Estimated by a model fitted to DFT

## beta-Ga2O3, Ag on Ga's site next to Be on Ga's site
ML-estimated HSE06 results
energy lowering upon pairing, Ag_Ga(+1) + Be_Ga(0) → Ag_Ga–Be_Ga(+1): 0.83 eV

## monoclinic HfO2 (space group P21/c), Lu_Hf-N_O pair
ML-predicted HSE06 results
energy released by the reaction Lu_Hf(-1) + N_O(+5) → Lu_Hf–N_O(+4): 1.4 eV

## β-Si3N4, S_N-Zr_Si pair
ML-HSE06 results
pair binding energy (S_N(-1) + Zr_Si(0) → S_N–Zr_Si(-1)): 1.45 eV

## diamond-cubic Ge (space group Fd-3m), first-neighbour pair formed by Re occupying one Ge site and the Ge monovacancy
ML-estimated HSE06 results
binding energy with pair and constituents neutral: 3.11 eV

## rock-salt MgO, Lu on Mg's site next to a vacancy of O
ML-predicted HSE06 results
complex binding energy for total charge +3: -1.16 eV

## HfZrO4 (space group Pc), Hf_Zr-F_i complex, an ordered alloy
ML-HSE06 results
reaction energy gain for Hf_Zr(0) + F_i(0) → Hf_Zr–F_i(0): 0.11 eV

## wurtzite ZnO, Na_Zn-Na_Zn pair
ML-estimated HSE06 results
binding energy (positive if they attract) (Na_Zn(-1) + Na_Zn(-1) → Na_Zn–Na_Zn(-2)): -0.56 eV

## zinc-blende GaP, nearest-neighbor pair of a H atom at an interstitial site and Fe on the Ga site
ML-HSE06 results
pair binding energy at total charge 0: 1.15 eV

## alpha-Al2O3 (space group R-3c), Al_O-Na_i complex
ML-HSE06 results
binding energy (positive if they attract) (between neutral defects): 4.28 eV

## hexagonal La2O3, Al_La-La_O complex
ML-predicted HSE06 results
charge-neutral pair binding energy: 1.69 eV

## baddeleyite (ZrO2), barium substituting for zirconium next to hafnium substituting for zirconium
ML-predicted HSE06 results
fixed-charge binding energy for Ba_Zr(-2) + Hf_Zr(0) → Ba_Zr–Hf_Zr(-2): 0.03 eV

## silicon, substitutional Al on the Si site as a nearest neighbour of one Au atom in place of a host Si atom
ML-estimated HSE06 results
binding energy (positive if they attract) (Al_Si(-1) + Au_Si(0) → Al_Si–Au_Si(-1)): 0.71 eV

## α-quartz SiO2 (space group P3221), nearest-neighbor pair of a beryllium interstitial and a beryllium atom at an interstitial site
ML-estimated HSE06 results
reaction energy gain for Be_i(0) + Be_i(+2) → Be_i–Be_i(+2): 1.21 eV

## anatase TiO2 (space group I41/amd), interstitial Fe next to interstitial N
ML-estimated HSE06 results
defect-pair binding energy for Fe_i(+2) + N_i(+2) → Fe_i–N_i(+4): -0.18 eV

## h-BN (space group P63/mmc), complex of a copper atom occupying a boron site and a vacant nitrogen site
surrogate HSE06 results
E_B (neutral): 6.51 eV

## wurtzite BeO, Hf_Be-Re_Be complex
estimated HSE06 results
binding energy (positive if they attract) (Hf_Be(+2) + Re_Be(0) → Hf_Be–Re_Be(+2)): 0.69 eV

## rhombohedral perovskite LaAlO3, complex of a P_Al substitution and substitutional Sn on the La sublattice
ML-estimated HSE06 results
binding energy of the pair in charge state +1: 0.57 eV

## crystalline InGaZnO4, with Ga and Zn ordered in rows, Sn on In's site next to Ti on Zn's site
surrogate HSE06 results
binding energy for E_F pinned at mid-gap: -0.57 eV

## 4H-SiC (space group P63mc), Sc_Si-Na_i complex
estimated HSE06 results
reaction energy gain for Sc_Si(-1) + Na_i(+1) → Sc_Si–Na_i(0): 0.8 eV

## C (space group Fd-3m), Sn at a site normally held by C paired with an interstitial Mn atom at nearest-neighbour distance
surrogate HSE06 results
binding energy of the complex formed via Sn_C(0) + Mn_i(+1) → Sn_C–Mn_i(+1): 0.72 eV

## bixbyite In2O3, extra Cl atom between lattice sites in the first coordination shell of a single Cr interstitial
surrogate HSE06 results
complex binding energy, Cl_i(+1) + Cr_i(+3) → Cl_i–Cr_i(+4): -0.84 eV

## wurtzite AlN, molybdenum substituting for aluminum beside arsenic replacing a nitrogen atom
ML-predicted HSE06 results
binding energy (attraction positive) for As_N(+1) + Mo_Al(+2) → As_N–Mo_Al(+3): 0.65 eV

## sinoite (Si2N2O), nearest-neighbour pair of one Ta atom in place of a host Si atom and Y at a site normally held by Si
ML-estimated HSE06 results
binding energy (positive if they attract) (Ta_Si(0) + Y_Si(-1) → Ta_Si–Y_Si(-1)): 0.41 eV

## Cu2O (space group Pn-3m), Sr replacing a Cu atom beside Na replacing a Cu atom
ML-HSE06 results
binding energy (positive if they attract) (Na_Cu(0) + Sr_Cu(-1) → Na_Cu–Sr_Cu(-1)): 0.12 eV